Machine-learning estimates:

We ran ML-r2SCAN+U and HSE06 on NdCrO4 (neodymium chromate(V)) (I4_1/amd) and found that its ε_s is 11.7.